These calculated values have been blurred a little, so none is exact

According to approximate HSE06, the La_Hf-Sr_Hf pair in HfO2 (Pca21) (remark: the host may rearrange around La_Hf–Sr_Hf(0)) has a binding energy with pair and constituents neutral of 0.52 eV.